Machine-learning estimates, not calculations

At the ML-r2SCAN+rVV10 level, a film of Ge<sub>4</sub>As<sub>2</sub>Te<sub>7</sub>(0001) on hexagonal BN(0001) shows a work of separation W<sub>sep</sub> of 0.27 J m⁻².

At the ML-r2SCAN+rVV10 level, the Bi(0001)/LiCl(110) interface (remark: this method failed a lab check: a work of adhesion's change between two substrates) shows a work of separation W<sub>sep</sub> of 0.21 J m⁻².

According to ML-r2SCAN+rVV10, P21/m HfSe3(001) on I41/a SrZnF4(001) has a work of separation W<sub>sep</sub> of 0.26 J m⁻².

At the ML-r2SCAN+rVV10 level, a film of Ti<sub>5</sub>Si<sub>4</sub>(100) on KDyS<sub>2</sub>(0001) (remark: this method failed a lab check: work of separation) shows a work of separation W<sub>sep</sub> of 0.53 J m⁻².

According to ML-r2SCAN+rVV10, a film of TaC(100) on Hf<sub>3</sub>Te<sub>2</sub>(001) has a work of separation W<sub>sep</sub> of 0.7 J m⁻².

At the ML-r2SCAN+rVV10 level, a film of SrO(100) on K<sub>2</sub>SnCl<sub>6</sub>(100) shows a work of separation W<sub>sep</sub> of 0.29 J m⁻².

According to ML-r2SCAN+rVV10, P63/mmc Be(0001) on I4/mmm Cs2HgO2(001) (remark: this method failed a lab check: work of separation) has a work of separation W<sub>sep</sub> of 0.51 J m⁻².

At the ML-r2SCAN+rVV10 level, a film of KNdS<sub>2</sub>(10-14) on BaBiO<sub>3</sub>(111) shows a work of separation W<sub>sep</sub> of 1.1 J m⁻².

According to ML-r2SCAN+rVV10, Fd-3m YNi2(110) on Fd-3m ZnAl2S4(110) (remark: this method failed a lab check: work of separation) has a work of separation W<sub>sep</sub> of 2.37 J m⁻².

According to ML-r2SCAN+rVV10, the Ce(111)/AlF<sub>3</sub>(01−12) interface (remark: this method failed a lab check: a work of adhesion's change between two substrates) has a work of separation W<sub>sep</sub> of 1.08 J m⁻².

According to ML-r2SCAN+rVV10, P63/mcm Hf5Ge3(0001) on P63/mmc AlTi4N3(0001) has a work of separation W<sub>sep</sub> of 4.16 J m⁻².

At the ML-r2SCAN+rVV10 level, a film of Rh<sub>2</sub>P(110) on BaMoO<sub>4</sub>(001) (remark: this method failed a lab check: work of separation) shows a work of separation W<sub>sep</sub> of 0.78 J m⁻².

According to ML-r2SCAN+rVV10, a film of Ni<sub>2</sub>B(110) on TaO<sub>2</sub>(110) has a work of separation W<sub>sep</sub> of 2.29 J m⁻².

At the ML-r2SCAN+rVV10 level, a film of W<sub>2</sub>B(211) on V<sub>3</sub>B<sub>4</sub>(001) shows a work of separation W<sub>sep</sub> of 5.3 J m⁻².

At the ML-r2SCAN+rVV10 level, a film of cubic TaN(100) on Zr(0001) shows a work of separation W<sub>sep</sub> of 3.8 J m⁻².

At the ML-r2SCAN+rVV10 level, a film of NbTe<sub>4</sub>(111) on Ta(100) shows a work of separation W<sub>sep</sub> of 3.1 J m⁻².

At the ML-r2SCAN+rVV10 level, a film of Ta<sub>6</sub>S(001) on Ti<sub>5</sub>Si<sub>3</sub>(10-10) shows a work of separation W<sub>sep</sub> of 4.12 J m⁻².

According to ML-r2SCAN+rVV10, I-42d CuAlS2(101) on P-3m1 MgCl2(0001) has a work of separation W<sub>sep</sub> of 0.17 J m⁻².

According to ML-r2SCAN+rVV10, a film of MoN(10-11) on SrRuO<sub>3</sub>(100) has a work of separation W<sub>sep</sub> of 3.04 J m⁻².

At the ML-r2SCAN+rVV10 level, a film of Y<sub>5</sub>Ge<sub>3</sub>(10-10) on NaScO<sub>2</sub>(0001) (remark: this method failed a lab check: work of separation) shows a work of separation W<sub>sep</sub> of 0.54 J m⁻².

At the ML-r2SCAN+rVV10 level, a film of TmIn<sub>3</sub>(111) on PbTe(100) (remark: this method failed a lab check: work of separation) shows a work of separation W<sub>sep</sub> of 0.85 J m⁻².

At the ML-r2SCAN+rVV10 level, I41md TaAs(103) on Fm-3m Au(100) shows a work of separation W<sub>sep</sub> of 1.92 J m⁻².

At the ML-r2SCAN+rVV10 level, a film of NbPd<sub>3</sub>(112) on Hf<sub>3</sub>Ge<sub>2</sub>(110) shows a work of separation W<sub>sep</sub> of 4.08 J m⁻².

According to ML-r2SCAN+rVV10, P63/m Nb3Te4(10-10) on Fd-3m LuRh2(100) has a work of separation W<sub>sep</sub> of 2.35 J m⁻².

At the ML-r2SCAN+rVV10 level, Fm-3m Ac(111) on P6/mmm AlB2(10-12) shows a work of separation W<sub>sep</sub> of 2.64 J m⁻².

At the ML-r2SCAN+rVV10 level, a film of SiC(110) (F-43m) on LaOS(201) shows a work of separation W<sub>sep</sub> of 1.84 J m⁻².

At the ML-r2SCAN+rVV10 level, R-3m RbHoSe2(11-20) on P4/nmm SrHCl(001) shows a work of separation W<sub>sep</sub> of 0.37 J m⁻².

According to ML-r2SCAN+rVV10, Im-3m Cr(100) on Fm-3m Th(110) has a work of separation W<sub>sep</sub> of 2.36 J m⁻².

At the ML-r2SCAN+rVV10 level, a film of K<sub>2</sub>MgH<sub>4</sub>(001) on ZrCoBi(110) shows a work of separation W<sub>sep</sub> of 0.45 J m⁻².

According to ML-r2SCAN+rVV10, a film of Ta<sub>5</sub>Si<sub>3</sub>(101) on SrAg<sub>5</sub>(11-21) has a work of separation W<sub>sep</sub> of 2.74 J m⁻².

According to ML-r2SCAN+rVV10, a film of Li<sub>2</sub>O(111) on rhombohedral LaAlO<sub>3</sub>(0001) has a work of separation W<sub>sep</sub> of 0.89 J m⁻².

According to ML-r2SCAN+rVV10, a film of SrNb<sub>4</sub>O<sub>6</sub>(001) on Y<sub>3</sub>Ge<sub>4</sub>(001) has a work of separation W<sub>sep</sub> of 1.38 J m⁻².